Estimated by a model fitted to DFT

[ML-r²SCAN] monoclinic ZrO2 (P21/c), Mo(i) migration, q=+4: migration barrier = 2.22 eV